At the ML-r2SCAN meta-GGA level, Mn4TeSe6S (P1) shows a Curie–Weiss θ of 108 K.